Surrogate-model predictions for known or invented materials (not first-principles results).

Calculations on Rb2Bi8Se13 (C2/m) with ML-r2SCAN shifted to the HSE06 gap with spin–orbit coupling yield a birefringence at 589 nm of 0.55.
With ML-r2SCAN+U shifted to the HSE06 gap, we obtain for Cs2Pu3CrIn2O16 (C2/m) a birefringence at 589 nm of 0.32.
With ML-r2SCAN+rVV10 shifted to the HSE06 gap, we obtain for Rb3Ge3PaS8 (R-3m) a birefringence at 589 nm of 0.40.
With ML-r2SCAN shifted to the HSE06 gap, we obtain for Sr6AsP2N (P21/c) a birefringence at 589 nm of 0.156.
Calculations on C6H4BrN3 (P2_1/c) with ML-r2SCAN+rVV10 shifted to the HSE06 gap yield a birefringence at 589 nm of 0.52.
Calculations on CH7N7O4 (P-1) with ML-r2SCAN+rVV10 shifted to the HSE06 gap yield a birefringence at 589 nm of 0.42.
With ML-r2SCAN+rVV10 shifted to the HSE06 gap, we obtain for C9H14N3O10S3Tb (P-1) a birefringence at 589 nm of 0.28.
With ML-r2SCAN+U shifted to the HSE06 gap, we obtain for Rb3MnO4 (C2) a birefringence at 589 nm of 0.030.
Calculations on Ca2SmWO6 (P21/c) with ML-r2SCAN+U shifted to the HSE06 gap yield a birefringence at 589 nm of 0.164.
Calculations on Ac2TiO5 (Cmcm) with ML-r2SCAN shifted to the HSE06 gap yield a birefringence at 589 nm of 0.049.
Calculations on La6PdCl10 (P-1) with ML-r2SCAN+rVV10 shifted to the HSE06 gap yield a birefringence at 589 nm of 0.55.
With ML-r2SCAN+U shifted to the HSE06 gap, we obtain for Na4ZnSbO6 (P1) a birefringence at 589 nm of 0.86.
With ML-r2SCAN+rVV10 shifted to the HSE06 gap, we obtain for Ge12H14BrN3 (P-1) a birefringence at 589 nm of 0.28.
With ML-r2SCAN+rVV10 shifted to the HSE06 gap, we obtain for SrS2O6F2 (P-3) a birefringence at 589 nm of 0.050.
With ML-r2SCAN shifted to the HSE06 gap, we obtain for Lu2Te4O11 (C2/c) a birefringence at 589 nm of 0.205.
Calculations on Cu2TlNpCl6 (R3) with ML-r2SCAN+rVV10 shifted to the HSE06 gap yield a birefringence at 589 nm of 0.062.
With ML-r2SCAN+U shifted to the HSE06 gap, we obtain for Cu7MnCr8O32 (P-1) a birefringence at 589 nm of 0.39.
Calculations on Mg9O2(PO4)4(OH)2 (P-1) with ML-r2SCAN shifted to the HSE06 gap yield a birefringence at 589 nm of 0.0125.
With ML-r2SCAN+rVV10 shifted to the HSE06 gap, we obtain for C7I4ONBr (P2_1) a birefringence at 589 nm of 0.43.
Calculations on Ni2GeW2O10 (P-1) with ML-r2SCAN+U shifted to the HSE06 gap yield a birefringence at 589 nm of 0.131.
Calculations on Cs2Ag2HfSe4 (C222) with ML-r2SCAN+rVV10 shifted to the HSE06 gap yield a birefringence at 589 nm of 0.047.
With ML-r2SCAN shifted to the HSE06 gap, we obtain for Sr3CuSb2O9 (C2/m) a birefringence at 589 nm of 0.076.
Calculations on Be6N3H2Cl (P-3m1) with ML-r2SCAN+rVV10 shifted to the HSE06 gap yield a birefringence at 589 nm of 0.065.
Calculations on Sr2BrCl3F16 (P4bm) with ML-r2SCAN shifted to the HSE06 gap yield a birefringence at 589 nm of 0.216.
Calculations on Li2Au2TiTe4 (C222) with ML-r2SCAN+rVV10 shifted to the HSE06 gap yield a birefringence at 589 nm of 0.34.
Calculations on Sr8Cd4Br3NO24 (Pnma) with ML-r2SCAN shifted to the HSE06 gap yield a birefringence at 589 nm of 0.0194.
With ML-r2SCAN shifted to the HSE06 gap, we obtain for RbCu2F5 (P21/c) a birefringence at 589 nm of 0.068.
With ML-r2SCAN+U+rVV10 shifted to the HSE06 gap, we obtain for Rb2SCdBr6 (P-1) a birefringence at 589 nm of 0.40.
Calculations on GdTaO4 (P2/c) with ML-r2SCAN shifted to the HSE06 gap yield a birefringence at 589 nm of 0.103.
With ML-r2SCAN shifted to the HSE06 gap, we obtain for Li3Y3NpZnS9 (P2_1/c) a birefringence at 589 nm of 0.099.
Calculations on Sr3ZrMo2O9 (C2) with ML-r2SCAN+U shifted to the HSE06 gap yield a birefringence at 589 nm of 0.80.
With ML-r2SCAN+rVV10 shifted to the HSE06 gap, we obtain for C8H17Br4N3O4Hf (Ima2) a birefringence at 589 nm of 0.063.